Surrogate-model predictions

Within ML-predicted HSE06, Te on N's site next to Zn on Al's site in wurtzite AlN (P63mc) (remark: shallow levels aren't counted) is found to have an energy of the +1/0 transition below the conduction band bottom of 4.14 eV.
Within ML-estimated HSE06, the first-neighbour pair formed by O occupying one C site and the Ge_C substitutional defect in 4H-SiC (remark: shallow levels aren't counted) is found to have a ε(+2/0) measured down from the conduction band edge of 1.23 eV.